Machine-learning estimates, not calculations

| Formula | Functional | Remark | Result |
|---|---|---|---|
| B-terminated aluminium diboride-type ScB2(11−21) with a Fe(110) overlayer | estimated r²SCAN+rVV10 | this method has passed no lab check, and failed one on pairs that react | ideal work of separation (W_sep) 4.66 J/m2 |
| YAlO3(001)/ZrSe3(001) junction | estimated r²SCAN+rVV10 | - | separation work 0.44 J/m2 |
| MoB(001)/TbTe(100) junction | estimated r²SCAN+rVV10 | - | separation work 1.92 J/m2 |
| F-43m NbFeSb(110) on Fd-3m Lu2Sn2O7(110) | estimated r²SCAN+rVV10 | - | separation work 1.5 J/m2 |
| Pnma PdSi(011) on Pnma IrSi(011) | estimated r²SCAN+rVV10 | - | separation work 3.64 J/m2 |
| berlinite-type AlPO4(10−12) with a Ga(010) overlayer | estimated r²SCAN+rVV10 | this method failed a lab check: a work of adhesion's change between two substrates | ideal work of separation (W_sep) 0.45 J/m2 |
| In(001)/Ga3PO7(11-20) junction | estimated r²SCAN+rVV10 | this method failed a lab check: work of separation | separation work 1.53 J/m2 |
| Pm-3m Ti3AlN(110) on P21/m HfTe3(001) | estimated r²SCAN+rVV10 | - | separation work 3.35 J/m2 |